Estimates for ideal, clean interfaces

YGe (111) covered by Ti<sub>2</sub>N (110) by estimated r2SCAN+rVV10 → work of separation 2.63 J/m²